BeZnSe2 (space group I-42d), (001) surface by ML-r²SCAN -> surface energy 0.71 J/m²
MgIrAs (space group P2_13, no. 198) by ML-r²SCAN -> phonon-limited resistivity at 300 K 52 μΩ cm
glassy La0.56B0.44O1.5 by ML-r²SCAN+rVV10 (remark: a learned potential made the glass) -> formation energy -3.35 eV/atom
AgAlO2 (space group R-3m, no. 166), lanthanum substituting for silver (LaAg) by ML-HSE (remark: further charges may be stable) -> transition level above valence band (+1/0) 2.57 eV